Approximate values: calculated results with some random noise added.

Entry for Al migration by the interstitial mechanism in C (Fd-3m, diamond-cubic, charge +3): approximate r²SCAN migration barrier for 3D diffusion = 2.22 eV.
This section concerns interstitial In (Inᵢ) diffusion in zinc-blende boron nitride (F4̄3m, 3+ charge state) (remark: In r2SCAN a form with the displaced host atom further from the guest, or the host further rearranged, lies up to 0.3 eV below the lowest compact form), whose migration barrier for 3D diffusion in approximate r²SCAN is 4.9 eV.
If approximate HSE is used for migration of the Mg_Cd–V_Cd pair in zinc-blende cadmium telluride (F4̄3m, 2- charge state), the resulting migration barrier for 3D diffusion is about 1.5 eV.
In the case of interstitial Be (Beᵢ) diffusion in bixbyite yttria (Ia3̄, 2+ charge state), the migration barrier for 3D diffusion from approximate r²SCAN is 2.3 eV.
Approximate r²SCAN | interstitial Ga (Gaᵢ) diffusion in zinc-blende ZnSe (F4̄3m, 3+ charge state) | migration barrier for 3D diffusion | 2.3 eV
In this work, the (0 0 1) in-plane migration barrier for In migration by the interstitial mechanism in La2O3 (P-3m1, hexagonal, charge +3) (remark: The lowest form's or the saddle's largest moves, in the smaller cell and then in HSE06, add up to over 0.8 Å, so HSE06's value is less sure) at the approximate r²SCAN level is about 0.7 eV.
The approximate r²SCAN prediction for the migration barrier for 3D diffusion of interstitial P (Pᵢ) diffusion in ordered zinc-blende Si₀.₅Ge₀.₅ (F4̄3m, 1+ charge state) is about 0.2 eV.
The approximate r²SCAN value of the migration barrier for 3D diffusion for interstitial W (Wᵢ) diffusion in diamond-cubic germanium (Fd3̄m, 1+ charge state, unpaired electrons: 1) (remark: The search reached its limit of time before it had tried every likely hop, so a lower path is likelier than usual; If the spin changes on the way, to 3 unpaired electrons, the barrier in r2SCAN in the smaller cell could be as low as 0.66 eV) is about 1.1 eV.
In this work, the migration barrier along [0 0 1] for Al migration by the interstitial mechanism in Si2N2O (Cmc21, orthorhombic, charge +1) at the approximate r²SCAN level is about 0.6 eV.
At the approximate HSE level, the migration barrier for 3D diffusion for Cr migration by the interstitial mechanism in GaAs (F-43m, zinc-blende, charge +1, unpaired electrons: 5) is 0.4 eV.
The table lists the approximate HSE migration barrier along [0 1 0] for interstitial Fe (Feᵢ) diffusion in θ-aluminum oxide (C2/m, 3+ charge state, unpaired electrons: 5) as about 0.9 eV.
[approximate r²SCAN] The migration barrier along [1 0 0] for interstitial C (Cᵢ) diffusion in orthorhombic nickel monosilicide (Pnma) is about 0.88 eV.
The value we adopt for the approximate HSE migration barrier along [0 0 1] of interstitial Be (Beᵢ) diffusion in β-silicon nitride (P6₃/m, 2+ charge state) is about 0.8 eV.
The predicted migration barrier for 3D diffusion for interstitial Cu (Cuᵢ) diffusion in tetragonal STO (I4/mcm, 2+ charge state, unpaired electrons: 1), using approximate r²SCAN, is about 1.2 eV.
